Estimates for ideal, clean interfaces

Mo$_2$GaC (10$\bar{1}$2) (P6$_3$/mmc)/Bi$_2$O$_3$ (010) (P2$_1$/c) interface; ML-r2SCAN+rVV10 (remark: this method failed a lab check: work of separation); work of separation per unit area: 1.45 J/m^2
SrNbO$_3$ (100) (Pnma)/CaSnO$_3$ (001) (Pnma) interface; ML-r2SCAN+rVV10 (remark: this method failed a lab check: work of separation); work of separation per unit area: 3.11 J/m^2
HoHg (100) (Pm$\bar{3}$m)/NbB (111) (Cmcm) interface; ML-r2SCAN+rVV10; work of separation per unit area: 3.44 J/m^2
NaCl (100) (Fm$\bar{3}$m)/ScN (100) (Fm$\bar{3}$m) interface; ML-r2SCAN+rVV10; work of separation per unit area: 0.34 J/m^2
LaSn$_3$ (100) (Pm$\bar{3}$m)/Ba$_4$As$_2$O (101) (I4/mmm) interface; ML-r2SCAN+rVV10 (remark: this method failed a lab check: work of separation); work of separation per unit area: 0.99 J/m^2
CuAl$_2$ (211) (I4/mcm)/TmAu (100) (Pm$\bar{3}$m) interface; ML-r2SCAN+rVV10; work of separation per unit area: 2.81 J/m^2
Sr$_3$Sn$_2$O$_7$ (100) (Cmcm)/ZnAl$_2$Se$_4$ (100) (I$\bar{4}$) interface; ML-r2SCAN+rVV10; work of separation per unit area: 0.34 J/m^2
VN (100) (Fm$\bar{3}$m)/TeO$_2$ (101) (P4$_1$2$_1$2) interface; ML-r2SCAN+rVV10 (remark: this method failed a lab check: work of separation); work of separation per unit area: 0.8 J/m^2
Pt$_2$B (0001) (P6$_3$/mmc)/Li$_2$ZrF$_6$ (20$\bar{2}$1) (P$\bar{3}$1m) interface; ML-r2SCAN+rVV10 (remark: this method failed a lab check: work of separation); work of separation per unit area: 0.28 J/m^2
TaAs (101) (I4$_1$md)/Ta$_2$C (0001) (P$\bar{3}$m1) interface; ML-r2SCAN+rVV10; work of separation per unit area: 4.14 J/m^2
CdSe (11$\bar{2}$0) (P6$_3$mc)/Cs$_2$PbCl$_6$ (100) (Fm$\bar{3}$m) interface; ML-r2SCAN+rVV10; work of separation per unit area: 0.22 J/m^2
Nb$_2$AlC (0001) (P6$_3$/mmc)/SiC (111)B (F$\bar{4}$3m) interface; ML-r2SCAN+rVV10 (remark: this method failed a lab check: work of separation); work of separation per unit area: 5.86 J/m^2
Po (100) (Pm$\bar{3}$m)/Hf (0001) (P6$_3$/mmc) interface; ML-r2SCAN+rVV10; work of separation per unit area: 2.7 J/m^2
Im-3m Mo(111) on P63mc ZnS(0001)A; ML-r2SCAN+rVV10 (remark: this method failed a lab check: work of separation); work of separation per unit area: 2.24 J/m^2
Rh (111) (Fm$\bar{3}$m)/W (111) (Pm$\bar{3}$n) interface; ML-r2SCAN+rVV10; work of separation per unit area: 5.82 J/m^2
TaB (010) (Cmcm)/Nb$_2$Se$_3$ (10$\bar{1}$) (P2$_1$/m) interface; ML-r2SCAN+rVV10; work of separation per unit area: 2.53 J/m^2
NbPd$_3$ (101) (I4/mmm)/Cu$_2$CdGeTe$_4$ (110) (I$\bar{4}$2m) interface; ML-r2SCAN+rVV10 (remark: this method failed a lab check: work of separation); work of separation per unit area: 3.11 J/m^2
ScB$_2$ (10$\bar{1}$1) (P6/mmm)/PbTe (111) (Fm$\bar{3}$m) interface; ML-r2SCAN+rVV10 (remark: this method failed a lab check: work of separation); work of separation per unit area: 1.42 J/m^2
P-4m2 InGaP2(112) [zincblende (110)] on I-42d CuGaS2(101); ML-r2SCAN+rVV10; work of separation per unit area: 0.92 J/m^2
TaP (001) (I4$_1$md)/BaMg$_2$Sb$_2$ (0001) (P$\bar{3}$m1) interface; ML-r2SCAN+rVV10 (remark: this method failed a lab check: work of separation); work of separation per unit area: 2.17 J/m^2
CoSi$_2$ (111) (Fm$\bar{3}$m)/ScPO$_4$ (100) (I4$_1$/amd) interface; ML-r2SCAN+rVV10 (remark: this method failed a lab check: work of separation); work of separation per unit area: 0.57 J/m^2
Al$_2$O$_3$ (01$\bar{1}$2) (R$\bar{3}$c)/IrF$_3$ (10$\bar{1}$1) (R$\bar{3}$c) interface; ML-r2SCAN+rVV10; work of separation per unit area: 1.72 J/m^2
Ti$_4$O$_5$ (100) (I4/m)/In (101) (I4/mmm) interface; ML-r2SCAN+rVV10; work of separation per unit area: 1.51 J/m^2
NbN (10$\bar{1}$0) (P$\bar{6}$m2)/FeP$_2$ (010) (Pnnm) interface; ML-r2SCAN+rVV10 (remark: this method failed a lab check: work of separation); work of separation per unit area: 1.49 J/m^2
SrMg (110) (Pm$\bar{3}$m)/TaN (10$\bar{1}$0) (P$\bar{6}$m2) interface; ML-r2SCAN+rVV10; work of separation per unit area: 1.95 J/m^2
I4/mcm V5Si3(100) on P63/mmc Re(0001); ML-r2SCAN+rVV10; work of separation per unit area: 5.27 J/m^2
film of Mg (0001) on TiO$_2$ (101) (anatase structure); ML-r2SCAN+rVV10 (remark: this method failed a lab check: a work of adhesion's change between two substrates); interface separation energy: 1.15 J/m^2
SrSn$_2$As$_2$ (0001) (R$\bar{3}$m)/SrPd$_2$ (111) (Fd$\bar{3}$m) interface; ML-r2SCAN+rVV10; work of separation per unit area: 1.29 J/m^2
Ag(111) on Sn-ended Zr2SnC(0001) (211 MAX structure); ML-r2SCAN+rVV10 (remark: this method has passed no lab check, and failed one on pairs that react); interface separation energy: 1.97 J/m^2
Ho (0001) (P6$_3$/mmc)/NbTe$_2$ (20$\bar{1}$) (C2/m) interface; ML-r2SCAN+rVV10; work of separation per unit area: 2.08 J/m^2
Fm-3m KF(100) on F-43m ZrCoBi(100); ML-r2SCAN+rVV10; work of separation per unit area: 0.51 J/m^2
PtSn$_2$ (111) (Fm$\bar{3}$m)/BN (0001) (P6$_3$/mmc) interface; ML-r2SCAN+rVV10 (remark: this method failed a lab check: work of separation); work of separation per unit area: 0.28 J/m^2